Calculated results with some random noise added

Crystal	Space group	Case	Functional	Result
hexagonal GaN	-	defect pair of a substitutional Ca impurity at the Ga site and a substitutional Cd impurity at the Ga site	approximate HSE06 hybrid DFT	E<sub>bind</sub> for neutral defects (isolated defects minus complex) 0.23 eV
monoclinic HfO<sub>2</sub>	-	defect pair of a substitutional Ca impurity at the Hf site and a substitutional Lu impurity at the Hf site	approximate HSE06 hybrid DFT	E<sub>bind</sub> for Ca<sub>Hf</sub>′′ + Lu<sub>Hf</sub>′ -> (Ca<sub>Hf</sub>–Lu<sub>Hf</sub>)′′′ (isolated defects minus complex) -0.44 eV
HfZrO<sub>4</sub>	#7	defect pair of a substitutional La impurity at the Zr site and an interstitial H atom, modeled as an ordered alloy	approximate HSE06 hybrid DFT	E<sub>bind</sub> for neutral defects (isolated defects minus complex) 4.75 eV
wurtzite AlN	P63mc	Ga on Al's site next to Si on Al's site	approximate HSE06 hybrid DFT	E(+/-) - E<sub>VBM</sub> 4.88 eV
zircon-type HfSiO<sub>4</sub>	-	vanadium hopping between interstitial positions, +2 charge state, unpaired electrons: 3	approximate r2SCAN meta-GGA	migration barrier E<sub>m</sub> in the [0 0 1] direction 1.41 eV